These calculated values have been blurred a little, so none is exact

{"formula": "wurtzite GaN", "sg": "P6₃mc", "case": "Ga-site Fe paired with Li at an interstitial site", "xc": "approximate hybrid DFT (HSE06)", "binding energy (positive if they attract) (between neutral defects) [eV]": 1.59}
{"formula": "ZrSiO₄", "sg": "I4₁/amd", "case": "oxygen divacancy", "xc": "approximate hybrid DFT (HSE06)", "transition level above valence band (+1/0) [eV]": 3.71}
{"formula": "α-quartz SiO₂", "case": "Si-site Al paired with O-site F", "xc": "approximate hybrid DFT (HSE06)", "binding energy (positive if they attract) (Al_Si(-1) + F_O(+1) → Al_Si–F_O(0)) [eV]": 2.06}
{"formula": "wurtzite ZnO", "sg": "P63mc", "case": "Cu on Zn's site next to F on O's site", "xc": "approximate hybrid DFT (HSE06)", "binding energy (positive if they attract) (between neutral defects) [eV]": 0.39}